Calculated results with some random noise added

Q: What does approximate hybrid DFT (HSE06) give for the Sn–Lu complex (Sn(Hf)–Lu(Hf)) in monoclinic hafnium dioxide (space group P21/c, monoclinic)?
A: The pair binding energy (EF at the CBM, positive = bound) is -0.48 eV.